Estimated by a model fitted to DFT

Crystal & Space group & Case & Theory & Remark & Result \\
\hline
4H-SiC & - & Mn on the C site next to a Ti_Si substitution & ML-predicted HSE06 & - & reaction energy gain for Mn_C(-1) + Ti_Si(0) → Mn_C–Ti_Si(-1) 0.89 eV \\
zinc-blende InP & - & Ga-on-P substitution paired with Te substituting for P at nearest-neighbour distance & ML-HSE06 & shallow levels aren't counted & transition level for +1/0 relative to the VBM 0.62 eV \\
HfZrO4 & Pc & Li_Hf-O_i pair, an ordered alloy & surrogate HSE06 & shallow levels aren't counted & ε(-3/-5) above the valence band maximum 2.82 eV \\
zinc-blende ZnS & - & Y occupying one Zn site immediately neighbouring the S vacancy & surrogate HSE06 & - & association energy for Y_Zn(+1) + v_S(-1) → Y_Zn–v_S(0) 1.54 eV \\
monoclinic ZrO2 & - & As in place of one Zr atom paired with a Ca atom occupying a Zr site & estimated HSE06 & shallow levels aren't counted & energy of the -3/-5 transition below the conduction band bottom 0.24 eV \\
baddeleyite-type HfO2 & - & substitutional Zr on the Hf site as a nearest neighbour of one Br atom in place of a host O atom & ML-predicted HSE06 & shallow levels aren't counted & (0/-1) level measured from the valence band maximum 5.18 eV \\
α-quartz SiO2 & - & Ga on interstitial sites carrying total charge +1 & ML-r2SCAN & - & long-range migration barrier 0.41 eV \\
alpha-quartz GeO2 & P3121 & Ta on Ge's site next to interstitial Na & estimated HSE06 & - & Fermi-level-dependent binding energy at the conduction band's bottom 1.28 eV \\
α-Al2O3 & R-3c & S_O-Sc_Al pair & ML-estimated HSE06 & - & equilibrium binding energy at mid-gap 0.14 eV \\
hexagonal BN & - & first-neighbour pair formed by Sn occupying one B site and Mn at a site normally held by B & ML-HSE06 & shallow levels aren't counted & position of the +2/+1 level above the VBM 0.59 eV \\
hexagonal La2O3 & P-3m1 & As in place of one O atom next to B at a La site & surrogate HSE06 & - & binding energy associated with As_O(+5) + B_La(0) → As_O–B_La(+5) 2.77 eV \\
In0.5Ga0.5As, with In and Ga in alternate (001) planes (the real alloy is mostly random) & - & Al_In-N_i complex & surrogate HSE06 & - & pair binding energy for a Fermi level at the conduction band's bottom 0.48 eV \\
α-GaN & - & one W atom in place of a host Ga atom as a nearest neighbour of Cl occupying one N site & ML-predicted HSE06 & shallow levels aren't counted & energy of the +5/+4 transition above the valence band top 0.48 eV \\
bixbyite In2O3 & - & Zn at an In site paired with a vacancy on the O site & ML-predicted HSE06 & shallow levels aren't counted & E(+2/+1) − E_VBM 0.22 eV \\
c-Si & - & single Cu interstitial directly beside a single Te atom replacing Si & surrogate HSE06 & - & E_B (neutral) 0.61 eV \\
zinc-blende GaSb & - & Ge on Ga's site next to interstitial Cr & surrogate HSE06 & - & defect-pair binding energy for Ge_Ga(+1) + Cr_i(0) + e⁻ → Ge_Ga–Cr_i(0) 0.13 eV \\
antiferrodistortive SrTiO3 & - & I on O's site next to interstitial F & ML-estimated HSE06 & shallow levels aren't counted & position of the +3/+2 level above the VBM 0.62 eV \\
Si2N2O & Cmc21 & C replacing a N atom next to W in place of one Si atom & estimated HSE06 & - & binding energy (positive if they attract) (C_N(-1) + W_Si(-1) → C_N–W_Si(-2)) -0.74 eV \\
zinc-blende GaAs & - & C interstitial beside Al on the Ga site & estimated HSE06 & shallow levels aren't counted & location of ε(+1/0) above the valence band edge 0.21 eV \\
InGaZnO4 & P2/m & Mg substituting for Zn as a nearest neighbour of substitutional Ti on the Ga site, an ordered alloy & estimated HSE06 & - & stabilization energy of the pair in Mg_Zn(0) + Ti_Ga(+1) → Mg_Zn–Ti_Ga(+1) 0.05 eV \\
wurtzite AlN & - & La on Al's site next to interstitial O & estimated HSE06 & shallow levels aren't counted & ε(+1/0) referenced to the valence band edge 0.68 eV \\
rutile TiO2 & - & complex of a Sc_Ti substitution and a Na_i interstitial & surrogate HSE06 & shallow levels aren't counted & position of the +2/0 level above the VBM 0.31 eV \\
GaP & F-43m & Ca migration by the interstitial mechanism, zinc-blende, charge +2 & ML-estimated HSE06 & - & hopping barrier for long-range diffusion 1.49 eV \\
fcc Pt & - & He on interstitial sites & ML-r2SCAN & - & kinetic barrier to long-range diffusion 0.46 eV \\
SnO & - & Pt on interstitial sites carrying total charge +2, tetragonal & ML-estimated r2SCAN & - & long-range migration barrier 1.04 eV \\
BAs & F-43m & interstitial Be diffusion, zinc-blende, charge +2 & ML-predicted r2SCAN & - & migration enthalpy 1.07 eV \\
Ga2O3 & C2/m & diffusing Ni interstitials, q = +3, β-phase & ML-estimated HSE06 & - & migration barrier 0.55 eV \\
bixbyite Y2O3 & - & interstitial vanadium atom neighboring Zn at the Y position & ML-predicted HSE06 & shallow levels aren't counted & (2-/-) CTL above the VBM 5.09 eV \\
calcium difluoride & Fm$\bar{3}$m & vanadium hopping between interstitial positions, fluorite-type, q=+2 & ML-estimated HSE & - & migration barrier 2.37 eV \\
zinc-blende SiGe & F-43m & boron substituting for silicon paired with oxygen replacing a germanium atom, an ordered alloy & surrogate HSE06 & shallow levels aren't counted & location of ε(+1/0) above the valence band edge 0.67 eV \\
hafnon (HfSiO4) & - & vacancy on the Si sublattice in the first coordination shell of the In_Hf substitutional defect & surrogate HSE06 & shallow levels aren't counted & -2/-5 level relative to the VBM 3.43 eV \\
bulk 2H-WS2 & - & substitutional Ti on the W sublattice beside Sn substituting for W & surrogate HSE06 & shallow levels aren't counted & (-2/-3) level measured from the valence band maximum 1.22 eV \\